Estimates from a network trained on simulations for materials that may not exist (not calculations).

According to ML-r²SCAN with HSE06 band edges, MgAu on diamond(001) (remark: this method failed a lab check) has an n-type Schottky barrier height of 4.56 eV. According to ML-r²SCAN with HSE06 band edges, Ni2Ga3 on Ge(110) (remark: this method failed a lab check) has an n-type Schottky barrier height of 0.55 eV.